Surrogate-model predictions:

According to ML-r2SCAN meta-GGA, ordered Sr2Al0.25In0.75Ir in R3m has a Drude plasma energy ħΩ_p of 2.3 eV.
According to ML-r2SCAN meta-GGA, SrY5Ag6 in P2/m has a Drude plasma energy ħΩ_p of 3.9 eV.
At the ML-r2SCAN meta-GGA level, RhScSn2 in Fm-3m shows a Drude plasma energy ħΩ_p of 4.4 eV.
At the ML-r2SCAN meta-GGA level, Y10Au3Ge3 in P-62m shows a Drude plasma energy ħΩ_p of 1.7 eV.
According to ML-r2SCAN meta-GGA, Ca6Pt2N in C2/m has a Drude plasma energy ħΩ_p of 2.6 eV.
At the ML-r2SCAN meta-GGA level, LaGeSi in Imma shows a Drude plasma energy ħΩ_p of 5.0 eV.
At the ML-r2SCAN meta-GGA level, Er2PdGa3 in Cm shows a Drude plasma energy ħΩ_p of 3.6 eV.
At the ML-r2SCAN meta-GGA level, Sr2CaZn3 in P-3m1 shows a Drude plasma energy ħΩ_p of 4.5 eV.
According to ML-r2SCAN meta-GGA, La2NiGeZn4 in Amm2 has a Drude plasma energy ħΩ_p of 2.9 eV.
At the ML-r2SCAN meta-GGA level, ZnGe12Si16P3 in P1 shows a Drude plasma energy ħΩ_p of 1.7 eV.
At the ML-r2SCAN meta-GGA level, Sr4GeTe in C2/c shows a Drude plasma energy ħΩ_p of 1.5 eV.
At the ML-r2SCAN meta-GGA level, MnAl11Pt12Au3 in P4/mbm shows a Drude plasma energy ħΩ_p of 4.6 eV.
At the ML-r2SCAN meta-GGA level, Y12B6Ag in Im-3 shows a Drude plasma energy ħΩ_p of 1.5 eV.
According to ML-r2SCAN meta-GGA, Ca2ScPt4Ga3 in P-4m2 has a Drude plasma energy ħΩ_p of 3.5 eV.
According to ML-r2SCAN meta-GGA, ordered ZrAs0.75P0.25 in I-4c2 has a Drude plasma energy ħΩ_p of 3.8 eV.
At the ML-r2SCAN meta-GGA level, Y4RhS3 in Cmmm shows a Drude plasma energy ħΩ_p of 2.9 eV.
According to ML-r2SCAN meta-GGA, Mn8Co13GeIr in P4/mmm has a Drude plasma energy ħΩ_p of 3.2 eV.
According to ML-r2SCAN meta-GGA, CaNbVIr2 in I41/acd has a Drude plasma energy ħΩ_p of 3.2 eV.
According to ML-r2SCAN meta-GGA, Y3Hf2Mg2Zn4 in C2/m has a Drude plasma energy ħΩ_p of 2.4 eV.
At the ML-r2SCAN meta-GGA level, Y2Mo2Si2C in C2/m shows a Drude plasma energy ħΩ_p of 2.4 eV.
At the ML-r2SCAN meta-GGA level, Ca3Ni3Ga in Cmcm shows a Drude plasma energy ħΩ_p of 3.1 eV.
At the ML-r2SCAN meta-GGA level, SrCa6Ba in Amm2 shows a Drude plasma energy ħΩ_p of 2.0 eV.
At the ML-r2SCAN meta-GGA level, Ca4Ir7Ge6 in Im-3m shows a Drude plasma energy ħΩ_p of 2.8 eV.
According to ML-r2SCAN meta-GGA, Mg8Zn4GaCu2Ni2Au in P4/mmm has a Drude plasma energy ħΩ_p of 6.9 eV.
According to ML-r2SCAN meta-GGA, La3MnC3 in Cmcm has a Drude plasma energy ħΩ_p of 1.9 eV.
According to ML-r2SCAN meta-GGA, Co7Al4Ge6 in Cmmm has a Drude plasma energy ħΩ_p of 3.2 eV.
At the ML-r2SCAN meta-GGA level, La2Al4Sb3Si in I4/mmm shows a Drude plasma energy ħΩ_p of 4.6 eV.
At the ML-r2SCAN+rVV10 level, Zn2In3Bi3 in P4/nmm shows a Drude plasma energy ħΩ_p of 5.7 eV.
According to ML-r2SCAN meta-GGA, LaLuAl2Au in P-62m has a Drude plasma energy ħΩ_p of 3.0 eV.
According to ML-r2SCAN+rVV10, RuNb in Fmmm has a Drude plasma energy ħΩ_p of 5.7 eV.
According to ML-r2SCAN meta-GGA, ordered V4Ge0.5Si4.5As3 in Cm has a Drude plasma energy ħΩ_p of 1.7 eV.
According to ML-r2SCAN meta-GGA, CaMg5TiPt3 in P63/mmc has a Drude plasma energy ħΩ_p of 3.1 eV.